ML-r²SCAN predicts that tetragonal Rh₂ScSi₂ (P4/nmm) has a stiffness coefficient c44 of 48.2 GPa.

ML-r²SCAN gives HfZrY (I4mm) a stiffness coefficient c44 of 48.3 GPa.

ML-r²SCAN+rVV10 gives monoclinic ThNa₂Te₃ (C2/m) a stiffness coefficient c44 of 16.1 GPa.

ML-r²SCAN predicts that Zn3PdRh (Immm) has a stiffness coefficient c44 of 74.9 GPa.

ML-r²SCAN+rVV10 gives C21Ga12 (R3c) a stiffness coefficient c44 of 24.3 GPa.

ML-r²SCAN gives Y3Au4Zn4 (Immm) a stiffness coefficient c44 of 24.2 GPa.

ML-r²SCAN gives orthorhombic BiPt₆Mg (Pca2₁) a stiffness coefficient c44 of 53.3 GPa.

ML-r²SCAN+U predicts that SrCaMn2O6 (Cm) has a stiffness coefficient c44 of 113.8 GPa.

ML-r²SCAN predicts that monoclinic VPbO₄F (C2/m) has a stiffness coefficient c44 of 14.4 GPa.

ML-r²SCAN predicts that monoclinic Mg₂Cu₃SbO₆ (C2/m) has a stiffness coefficient c44 of 32.6 GPa.

ML-r²SCAN predicts that HfCo4Ru (F-43m) has a stiffness coefficient c44 of 100.8 GPa.

ML-r²SCAN gives Th2ZrMn3 (P4/mmm) a stiffness coefficient c44 of 33.4 GPa.

ML-r²SCAN predicts that Zr3Ga7Pd3Pt2Au8 (R3m) has a stiffness coefficient c44 of 37.7 GPa.

ML-r²SCAN+rVV10 and r²SCAN predicts that trigonal In₂Ta₉Rb₃Te₃I₂₆ (P3m1) has a stiffness coefficient c44 of 9.0 GPa.

ML-r²SCAN predicts that tetragonal NiTi₆Hf₆GeN₁₃ (P4/mmm) has a stiffness coefficient c44 of 118.8 GPa.

ML-r²SCAN gives orthorhombic AlLa₃C₃ (Pmma) a stiffness coefficient c44 of 29.8 GPa.

ML-r²SCAN predicts that rhombohedral Al₂SnBaS₆ (R-3) has a stiffness coefficient c44 of 17.8 GPa.

ML-r²SCAN gives monoclinic PtPdCo₆InSc (C2/m) a stiffness coefficient c44 of 63.7 GPa.

ML-r²SCAN predicts that Ca2NiAs (P21/m) has a stiffness coefficient c44 of 34.1 GPa.

ML-r²SCAN gives trigonal Ti₂ScCaSi₂ (P-3m1) a stiffness coefficient c44 of 48.0 GPa.

ML-r²SCAN predicts that trigonal Hf₂MgSc₂ (P-3m1) has a stiffness coefficient c44 of 36.2 GPa.

ML-r²SCAN+U gives Al2CrAuO6 (P21/c) a stiffness coefficient c44 of 83.3 GPa.

ML-r²SCAN+rVV10 gives Zr5Sc5BiAs8P (Pm) a stiffness coefficient c44 of 74.5 GPa.

ML-r²SCAN+U gives monoclinic Lu₂Si₂O₇ (C2/m) a stiffness coefficient c44 of 75.4 GPa.